Compound & Symmetry & System & Method & Remark & Result \\
\hline
monoclinic WO$_{5}$P & C2/c, No. 15 & - & ML-r²SCAN+U shifted to the HSE06 gap & - & long-wavelength refractive index 2.08 \\
In$_{0.5}$Ga$_{0.5}$As$_{0.875}$Sb$_{0.125}$/GaPSb (Sb content 93.75%) heterostructure, pseudomorphic on GaSb(001) & - & - & ML-HSE06 + SOC & - & estimated band gap of GaP$_{0.0625}$Sb$_{0.9375}$ 0.540 eV \\
tetragonal Yb$_{2}$Ra$_{3}$O$_{5}$Te & P4/mmm, No. 123 & - & ML-DFT (r2SCAN) & - & slope of E$_{g}$ versus pressure 52 meV/GPa \\
cubic SrTe & Fm-3m, No. 225 & Sn$_\text{i}$ center, in the growth that favours it most & ML-r²SCAN+rVV10 with HSE06 band edges & further charges may be stable & formation energy in the 0 charge state with the Fermi level at the valence band maximum 2.58 eV \\
tetragonal MgScHf & P4/nmm, No. 129 & - & ML-DFT (r2SCAN) & - & electrical resistivity times electron MFP 18.8 ×10⁻¹⁶ Ω m² \\
Y7Ge6Te3N13 & I41/amd & - & ML-DFT (r2SCAN) & - & hole eff. mass (ab plane) 1.03 m0 \\
Ba2Mg4Sb2AsP & C2/m & at 300 K & ML-r²SCAN+rVV10 & - & κ$_{L}$ at 100 nm grain size 1.63 W/m·K \\
rhombohedral Al$_{3}$FrK$_{2}$F$_{12}$ & R-3m, No. 166 & - & ML-DFT (r2SCAN) & - & ΔE to next CB 2.48 eV \\
Sc2FeSi & Fm-3m & - & ML-DFT (r2SCAN) & - & zero-point energy 37.2 meV per atom \\
monoclinic Co$_{3}$NbSmCe$_{2}$Si$_{6}$ & C2/c, No. 15 & - & ML-DFT (r2SCAN) & - & inverse volume compressibility 124 GPa \\
triclinic C$_{3}$H$_{9}$Li$_{2}$YO$_{7}$S & P-1, No. 2 & - & ML-r²SCAN+rVV10 & - & estimated direct band gap 5.63 eV \\
orthorhombic NbTa$_{2}$ & Cmcm, No. 63 & - & ML-DFT (r2SCAN) & - & intensity reflection coefficient at 550 nm 41.6 % \\
orthorhombic Ga$_{5}$ZnMg$_{6}$ & Cmmm, No. 65 & - & ML-DFT (r2SCAN) & - & cohesive energy E$_{c}$ 2.25 eV atom⁻¹ \\
trigonal GaBN$_{2}$ & P3m1, No. 156 & - & ML-DFT (r2SCAN) & - & peak electromechanical coupling k² of the shear thickness mode 2.6 % \\
triclinic SbSe$_{3}$ & P1, No. 1 & - & ML-optB86b-vdW & - & net magnetization 0.000 Bohr magnetons per atom \\
orthorhombic Cu$_{3}$Tb$_{2}$RbS$_{5}$ & Cmcm, No. 63 & - & ML-DFT (r2SCAN) & - & phonon free energy F$_{ph}$(298 K) -27 meV per atom \\